{"compound": "TiMn3V5Si3", "space_group": "#115", "method": "ML-r2SCAN", "plasma frequency [eV]": 2.64}